Machine-learning estimates, not calculations

{"compound": "PtGe2(110)/MnPt(001)", "method": "ML-predicted r²SCAN+rVV10", "W_sep [J/m²]": 3.15}
{"compound": "tetragonal BaTiO3(110)/GdScO3(100)", "method": "ML-predicted r²SCAN+rVV10", "W_sep [J/m²]": 2.83}
{"compound": "Ir2Si(010)/Nb3Au(110)", "method": "ML-predicted r²SCAN+rVV10", "W_sep [J/m²]": 5.43}
{"compound": "P-62m Pt2Ge(10-10) on P63/mmc Ti(10-10)", "method": "ML-predicted r²SCAN+rVV10", "W_sep [J/m²]": 5}
{"compound": "LuMg(110)/TiSi(001)", "method": "ML-predicted r²SCAN+rVV10", "W_sep [J/m²]": 2.51}
{"compound": "Fm-3m LaBi(100) on Cmc21 MoP2(010)", "method": "ML-predicted r²SCAN+rVV10", "W_sep [J/m²]": 1.23}
{"compound": "CoGa3(001)/TiN(100)", "method": "ML-predicted r²SCAN+rVV10", "W_sep [J/m²]": 1.86}
{"compound": "PtCoO2(0001)/InTe(111)", "method": "ML-predicted r²SCAN+rVV10", "W_sep [J/m²]": 3.06}
{"compound": "HoHg(110)/Si(111)", "method": "ML-predicted r²SCAN+rVV10", "remark": "this method failed a lab check: work of separation", "W_sep [J/m²]": 2.59}
{"compound": "ThTe(110)/BiI3(01-12)", "method": "ML-predicted r²SCAN+rVV10", "remark": "this method failed a lab check: work of separation", "W_sep [J/m²]": 1.14}
{"compound": "Au(111)/PdSi(011)", "method": "ML-predicted r²SCAN+rVV10", "remark": "this method has passed no lab check, and failed one on pairs that react", "W_sep [J/m²]": 2.41}
{"compound": "CoAl(110)/NaCl(110)", "method": "ML-predicted r²SCAN+rVV10", "remark": "this method failed a lab check: a work of adhesion's change between two substrates", "W_sep [J/m²]": 0.47}
{"compound": "monoclinic MoO2(10-1)/Ni3Si(110)", "method": "ML-predicted r²SCAN+rVV10", "W_sep [J/m²]": 2.27}
{"compound": "HgCdTe2(100) [zincblende (110)]/BeF2(10-10)", "method": "ML-predicted r²SCAN+rVV10", "W_sep [J/m²]": 0.43}
{"compound": "Cu(001)/Ga-terminated Ti2GaC(0001)", "method": "ML-predicted r²SCAN+rVV10", "remark": "this method has passed no lab check, and failed one on pairs that react", "W_sep [J/m²]": 3.19}
{"compound": "I4/mmm TiH2(112) on Fm-3m Al(111)", "method": "ML-predicted r²SCAN+rVV10", "W_sep [J/m²]": 1.87}
{"compound": "Fe3Al(110)/Ba2ZrO4(001)", "method": "ML-predicted r²SCAN+rVV10", "remark": "this method failed a lab check: work of separation", "W_sep [J/m²]": 0.98}
{"compound": "YbHg(100)/HoMg(100)", "method": "ML-predicted r²SCAN+rVV10", "W_sep [J/m²]": 2.63}
{"compound": "Hf5Te4(110)/BiOF(001)", "method": "ML-predicted r²SCAN+rVV10", "remark": "this method failed a lab check: work of separation", "W_sep [J/m²]": 0.88}
{"compound": "VRh3(100)/RuP2(101)", "method": "ML-predicted r²SCAN+rVV10", "remark": "this method failed a lab check: work of separation", "W_sep [J/m²]": 4.32}
{"compound": "Be(10-10)/Sr2NBr(10-11)", "method": "ML-predicted r²SCAN+rVV10", "remark": "this method failed a lab check: work of separation", "W_sep [J/m²]": 0.78}
{"compound": "CuAl(10-1)/RuAl2(101)", "method": "ML-predicted r²SCAN+rVV10", "remark": "this method failed a lab check: work of separation", "W_sep [J/m²]": 2.91}
{"compound": "Ta(100)/AuZn(111)", "method": "ML-predicted r²SCAN+rVV10", "W_sep [J/m²]": 3.57}
{"compound": "Ta5Ge3(110)/Cs2ZrCl6(110)", "method": "ML-predicted r²SCAN+rVV10", "remark": "this method failed a lab check: work of separation", "W_sep [J/m²]": 0.59}
{"compound": "BaNb4O6(001)/hexagonal CdSe(10-10)", "method": "ML-predicted r²SCAN+rVV10", "remark": "this method failed a lab check: work of separation", "W_sep [J/m²]": 0.68}
{"compound": "Li3NbO4(110)/cubic CuI(110)", "method": "ML-predicted r²SCAN+rVV10", "W_sep [J/m²]": 0.45}
{"compound": "Fdd2 Y3Ge5(010) on Pnma PdSi(101)", "method": "ML-predicted r²SCAN+rVV10", "W_sep [J/m²]": 1.84}
{"compound": "Pnma Ir2Si(100) on Fd-3m Bi2Ir2O7(110)", "method": "ML-predicted r²SCAN+rVV10", "W_sep [J/m²]": 2.66}
{"compound": "Cu(111)/Ti-terminated Ti5Si3(0001)", "method": "ML-predicted r²SCAN+rVV10", "remark": "this method has passed no lab check, and failed one on pairs that react", "W_sep [J/m²]": 2.93}
{"compound": "Ti2O(10-10)/hexagonal ZnS(0001)A [4H polytype]", "method": "ML-predicted r²SCAN+rVV10", "remark": "this method failed a lab check: work of separation", "W_sep [J/m²]": 2.69}
{"compound": "Mo3Si(100)/AgYTe2(001)", "method": "ML-predicted r²SCAN+rVV10", "remark": "this method failed a lab check: work of separation", "W_sep [J/m²]": 1.95}
{"compound": "Rh(111)/K3P(10-10)", "method": "ML-predicted r²SCAN+rVV10", "remark": "this method failed a lab check: work of separation", "W_sep [J/m²]": 0.76}